Calculated results with some random noise added

Within approximate hybrid DFT (HSE06), the (H_i + O_i) complex in polar orthorhombic hafnia (space group Pca2_1, orthorhombic) is found to have a binding energy E_b (energy cost of separating the pair) for neutral pair from neutral constituents of 3.22 eV.